Estimates, from a fitted model

For each compound: ML-estimated volume per atom [Å³]; ML-estimated highest phonon frequency [cm^-1]; ML-estimated Young modulus [gigapascals]; ML-estimated temperature of fusion [kelvin]; ML-estimated heat conductivity [W/(m K)]
Sb2Cl8O, 28.3 753 15.4 325 0.81
ZnNaCClO3, 15.07 1603 46.0 954 1.40
Sc2CaTe4, 29.8 249 58 1575 1.55
NaSrF, 25.3 241 30.1 1053 39.5
Pt2SnNd, 20.8 180 121 1811 18.3
NbTiEuO6, 12.20 858 193 1968 2.88
NiBaGe3, 20.3 226 111 1247 27.3
CuH4C6BrO2 [Fdd2], 12.15 3466 21.3 560 1.94
PrH2TeO5F [P2_1/c], 11.97 2051 84 1090 1.52
BiC3Br9, 29.2 923 13.9 419 0.83
Na5FeSe2O8, 13.49 780 61 953 1.85
Ce23C6, 27.0 330 58 1193 7.0
neodymium digermanate, 13.26 843 148 1739 2.21
NiHo2SrO5, 12.93 766 187 2310 2.52
V4Ag2Mg3O14, 12.20 912 113 1264 1.98
LiY2AlO5 [C2/c], 11.63 805 186 1977 3.41
MgS2 [Pa-3], 18.78 486 96 1284 4.78
MnKBr4 [Pnma], 31.6 237 14.6 663 0.81
Bi2As3H3O9, 13.58 1622 49.0 804 1.20
BaMnP2O7, 13.29 1212 76 1374 1.76
YbC4NO5, 15.60 2278 38.5 912 3.47
Sr3F3BiSe0.6S2.4, 21.4 371 76 1417 1.12
NaH6P3NO4, 11.36 2623 29.1 511 1.29
K14Ag5Se10, 34.8 214 20.3 982 1.24
FeCs2GeTe4, 38.9 255 19.4 917 0.68
Tl10H16LiO, 16.49 1582 20.6 451 1.35
BaMg0.94Ni0.06SbF, 25.7 296 63 1425 2.14
Gd2BI, 25.1 433 70 1525 3.75
Si6HO4P3, 17.81 1731 52 1050 6.7
Fe2Gd2SrO7, 12.50 680 186 2010 3.47
NiAsSb, 18.24 279 133 1103 31.6
MgEr3, 28.5 176 60 1258 9.6